Machine-learning estimates, not calculations

Formula  Space group  Case  Functional  Result
gallium nitride  -  Mn–Sb defect pair (MnGa–SbGa)  estimated hybrid DFT (HSE06)  binding energy (positive if they attract) (between neutral defects) 2.56 eV
diamond cubic Si  Fd-3m  interstitial Cl next to interstitial Cr  ML-estimated hybrid DFT (HSE06)  binding energy (positive if they attract) (Cl_i(+1) + Cr_i(+1) → Cl_i–Cr_i(+2)) 0.14 eV
h-boron nitride  -  H–Mn defect pair (Hᵢ–Mnᵢ)  estimated hybrid DFT (HSE06)  binding energy (positive if they attract) (H_i(-1) + Mn_i(+1) → H_i–Mn_i(0)) 2.46 eV
bixbyite indium(III) oxide  Ia3̄  Al–Si defect pair (AlIn–SiO)  ML-hybrid DFT (HSE06)  binding energy (positive if they attract) (between neutral defects) 0.64 eV
aluminum nitride  -  Ni–Al defect pair (Ni_Al–Alᵢ)  ML-estimated hybrid DFT (HSE06)  binding energy (positive if they attract) (Ni_Al(-1) + Al_i(+1) → Ni_Al–Al_i(0)) 2.59 eV
wurtzite ZnO  P63mc  interstitial Be next to interstitial Be  surrogate hybrid DFT (HSE06)  binding energy (positive if they attract) (between neutral defects) -0.51 eV
C-type yttria  -  Hf–Se defect pair (HfY–SeO)  ML-predicted hybrid DFT (HSE06)  binding energy (positive if they attract) (between neutral defects) 0.59 eV
monoclinic HfO2  P21/c  Ta on Hf's site next to interstitial Co  ML-predicted hybrid DFT (HSE06)  binding energy (positive if they attract) (Ta_Hf(-1) + Co_i(-1) → Ta_Hf–Co_i(-2)) 0.32 eV
wurtzite BeO  P63mc  Se on O's site next to W on Be's site  ML-predicted hybrid DFT (HSE06)  binding energy (positive if they attract) (Se_O(0) + W_Be(-3) → Se_O–W_Be(-3)) 1.38 eV
corundum (aluminum oxide)  -  Ta–Cu defect pair (Ta_Al–Cuᵢ)  estimated hybrid DFT (HSE06)  binding energy (positive if they attract) (Ta_Al(+2) + Cu_i(+3) → Ta_Al–Cu_i(+5)) -1.97 eV
germanium  -  H–Na defect pair (Hᵢ–Naᵢ)  ML-estimated hybrid DFT (HSE06)  binding energy (positive if they attract) (H_i(-1) + Na_i(+1) → H_i–Na_i(0)) 0.84 eV
HZO  Pc  Ta–Fe defect pair (Ta_Zr–Feᵢ), alloy with ordered site occupancy  estimated hybrid DFT (HSE06)  binding energy (positive if they attract) (Ta_Zr(-3) + Fe_i(-1) → Ta_Zr–Fe_i(-4)) 0.51 eV
rutile tin dioxide  P4₂/mnm  Be–Ca defect pair (BeSn–CaSn)  surrogate hybrid DFT (HSE06)  binding energy (positive if they attract) (Be_Sn(0) + Ca_Sn(0) → Be_Sn–Ca_Sn(0)) 1.95 eV
zinc-blende GaAs  F-43m  Na on Ga's site next to Na on Ga's site  ML-estimated hybrid DFT (HSE06)  binding energy (positive if they attract) (between neutral defects) 0.75 eV
zinc-blende GaP  F-43m  interstitial Li next to interstitial Na  ML-estimated hybrid DFT (HSE06)  binding energy (positive if they attract) (Li_i(+1) + Na_i(+1) + 2 e⁻ → Li_i–Na_i(0)) -0.08 eV
4H-silicon carbide  P6₃mc  Cl–N defect pair (Cl_Si–Nᵢ)  surrogate hybrid DFT (HSE06)  binding energy (positive if they attract) (Cl_Si(-1) + N_i(-1) → Cl_Si–N_i(-2)) 1.72 eV
α-tin monoxide  -  Cu–P defect pair (CuSn–PO)  surrogate hybrid DFT (HSE06)  binding energy (positive if they attract) (Cu_Sn(+1) + P_O(-1) + h⁺ → Cu_Sn–P_O(+1)) 1.41 eV
monoclinic zirconium dioxide  -  Ca–O defect pair (Ca_Zr–Oᵢ)  surrogate hybrid DFT (HSE06)  binding energy (positive if they attract) (Ca_Zr(0) + O_i(+1) → Ca_Zr–O_i(+1)) 1.29 eV
zinc-blende GaSb  F-43m  Ba on Ga's site next to Sc on Ga's site  ML-estimated hybrid DFT (HSE06)  binding energy (positive if they attract) (Ba_Ga(-1) + Sc_Ga(0) + h⁺ → Ba_Ga–Sc_Ga(0)) 0.04 eV
IGZO  P2/m  Hf–Si defect pair (HfIn–SiZn), alloy with ordered site occupancy  ML-hybrid DFT (HSE06)  binding energy (positive if they attract) (Fermi level at mid-gap) -0.39 eV
alpha-quartz silica  P3₂21  Be–Fe defect pair (Be_Si–Feᵢ)  ML-predicted hybrid DFT (HSE06)  binding energy (positive if they attract) (Be_Si(0) + Fe_i(+1) → Be_Si–Fe_i(+1)) 3.79 eV
diamond (carbon)  -  F–O defect pair (F_C–Oᵢ)  ML-hybrid DFT (HSE06)  binding energy (positive if they attract) (Fermi level at the conduction band's bottom) 2.74 eV
CaF2  Fm-3m  Mg on Ca's site next to Zr on Ca's site  estimated hybrid DFT (HSE06)  binding energy (positive if they attract) (Mg_Ca(-1) + Zr_Ca(-1) → Mg_Ca–Zr_Ca(-2)) 0.24 eV
zinc blende SiGe  -  Sn–Mn defect pair (Sn_Ge–Mnᵢ), alloy with ordered site occupancy  ML-estimated hybrid DFT (HSE06)  binding energy (positive if they attract) (Fermi level at mid-gap) 0.17 eV
2H-MoS2  P63/mmc  La on Mo's site next to Ta on Mo's site  estimated hybrid DFT (HSE06)  binding energy (positive if they attract) (La_Mo(0) + Ta_Mo(-1) → La_Mo–Ta_Mo(-1)) 0.13 eV
hafnium silicate  I4₁/amd  B–Br defect pair (BSi–BrO)  ML-estimated hybrid DFT (HSE06)  binding energy (positive if they attract) (B_Si(-1) + Br_O(+1) → B_Si–Br_O(0)) 1.73 eV
2H-tungsten diselenide  -  Ni–Li defect pair (Ni_W–Liᵢ)  estimated hybrid DFT (HSE06)  binding energy (positive if they attract) (between neutral defects) 1.32 eV
rutile germania  -  Sr–Co defect pair (Sr_Ge–Coᵢ)  estimated hybrid DFT (HSE06)  binding energy (positive if they attract) (between neutral defects) 5.7 eV
monoclinic gallium(III) oxide  -  Sc–Ga defect pair (Sc_Ga–Gaᵢ)  ML-predicted hybrid DFT (HSE06)  binding energy (positive if they attract) (Fermi level at the conduction band's bottom) 0.22 eV
beta-silicon nitride  -  P–Zr defect pair (PSi–ZrSi)  ML-hybrid DFT (HSE06)  binding energy (positive if they attract) (between neutral defects) 1.32 eV